Surrogate-model predictions

the NbO(110) (niobium monoxide type)/Co(0001) interface was studied in estimated r2SCAN+rVV10 (remark: this method has passed no lab check, and failed one on pairs that react), where its interfacial work of separation equals 3.27 J/m².
Within estimated r2SCAN+rVV10, Pm-3m CuAu3(111) on Pm-3m TaIr3(111) is found to have an interfacial work of separation of 3.76 J/m².
a HfB₂(0001) (P6/mmm)/RbO(013) (Immm) stack was studied in estimated r2SCAN+rVV10 (remark: this method failed a lab check: work of separation), where its interfacial work of separation equals 0.56 J/m².
a CuTe(001) (Pmmn)/AgI(111)B (F4̄3m) stack was studied in estimated r2SCAN+rVV10 (remark: this method failed a lab check: work of separation), where its interfacial work of separation equals 0.25 J/m².